These calculated values have been blurred a little, so none is exact

α-Al2O3 in R-3c, Ti on Al's site next to Y on Al's site by approximate HSE06 => ε(-/2-) − E_v 8.28 eV
C in Fd-3m, S on C's site next to interstitial H by approximate HSE06 => ε(+/0) − E_v 4.37 eV
hexagonal GaN, nearest-neighbor Sc_Ga–H_i pair by approximate HSE06 => ε(+/-) − E_v 2.42 eV
monoclinic HfO2 in P21/c, Ca on Hf's site next to Si on Hf's site by approximate HSE06 (remark: some electrons of Ca_Hf–Si_Hf(-3) may be the host's own) => ε(2-/3-) − E_v 4.74 eV
4H-SiC, nearest-neighbor As_Si–H_i pair by approximate HSE06 => ε(2+/0) − E_v 1.46 eV
α-quartz SiO2 in P3221, B on Si's site next to interstitial F by approximate HSE06 (remark: B_Si–F_i(-2) is lower with its parts further apart; B_Si–F_i can rearrange into a lower defect) => ε(-/2-) − E_v 4.37 eV
ordered Hf0.5Zr0.5O2 in Pc, monoclinic, nearest-neighbor C_O–Sr_Hf pair, an ordered alloy by approximate HSE06 (remark: the host may rearrange around C_O–Sr_Hf(+2)) => ε(2+/0) − E_v 2.95 eV